Estimated by a model fitted to DFT

monoclinic zirconia (No. 14), pair made of a tungsten substitutional on zirconium and a fluorine substitutional on oxygen | ML-predicted hybrid DFT (HSE06) | binding energy ((F$_\text{O}$-W$_\text{Zr}$)$^{3+}$ formed from F$_\text{O}^{+}$ + W$_\text{Zr}^{2+}$, positive = bound): -0.38 eV
monoclinic hafnium oxide, pair made of a sodium interstitial defect and a lutetium substitutional on hafnium | surrogate hybrid DFT (HSE06) | binding energy (neutral pair from neutral constituents, positive = bound): 5.35 eV
bixbyite indium oxide (No. 206), diffusion of interstitial arsenic, q=-1 | estimated DFT (r2SCAN) | migration barrier: 1.33 eV
3C-silicon carbide (No. 216), diffusion of interstitial tin, q=0 | surrogate DFT (r2SCAN) | migration barrier: 2.68 eV